{"formula": "InP/Al0.8125Ga0.1875P on Ge(001)", "xc": "ML-HSE06+SOC", "remark": "this method failed a lab check", "valence band discontinuity ΔEv (positive if higher in InP) [eV]": 0.4}